Neural-network predictions for possibly hypothetical materials (not calculations)

Calculations on Sc$_6$BiSe$_5$ in C2/m with ML-DFT-r2SCAN yield a shear modulus of 43.4 GPa.